{"compound": "Ca3B2PbBr8Cl6", "space_group": "P1", "method": "ML-r2SCAN+rVV10 shifted to the HSE06 gap", "estimated excess of the optical onset over the energy gap [eV]": 0.07}